amorphous Si32.9Mg4.9O45.4N16.8 by ML-r2SCAN meta-GGA (remark: a learned potential made the glass) -> predicted band gap including tail states 3.7 eV
amorphous Sr-Ge-Ta-O (cation ratio Sr:Ge:Ta = 62:28:10) by ML-r2SCAN meta-GGA (remark: a learned potential made the glass) -> predicted band gap including tail states 3.7 eV